Formula & Space group & Case & Functional & Remark & Result \\
\hline
Ge₂As₂S₇ & Pc & Sn_As & ML-HSE06 hybrid DFT & further charges may be stable & (+1/0) level relative to the valence band maximum 0.84 eV \\
Fm-3m Cs2ZrCl6(111) on P-3m1 Ge2Sb2Te5(0001) & - & - & ML-r2SCAN+rVV10 & this method failed a lab check & interface separation energy 0.21 J/m^2 \\